Learned estimates of DFT results for materials that may not exist

ML-r2SCAN+rVV10 gives Ag2RuCl2F4 (C2/m) a separation between the lowest conduction band and the next one of the same spin of 0.02 eV.
ML-r²SCAN gives hexagonal CrBeBi3S7 (#173) a separation between the lowest conduction band and the next one of the same spin of 0.01 eV.